Machine-learning estimates, not calculations

Crystal  Functional  Remark  W<sub>sep</sub> [J m⁻²]
bcc Nb(100)/trigonal Ta<sub>2</sub>C(0001) interface  surrogate r2SCAN+rVV10  -  4.6
cubic LaNi<sub>2</sub>(111)/c-BN(111)B interface  surrogate r2SCAN+rVV10  this method failed a lab check: work of separation  3.9